Approximate values from a learned model for real and hypothetical materials

hexagonal Ti$_{6}$MnSn$_{2}$ (#189) by ML-r2SCAN meta-GGA → estimated electronic band gap 0.00 eV
orthorhombic Sr$_{2}$Au$_{2}$Bi (#71), Bi/Au site exchange, charge: 0 by ML-r2SCAN meta-GGA → energy required to interchange two atoms on nearby lattice sites 0.89 eV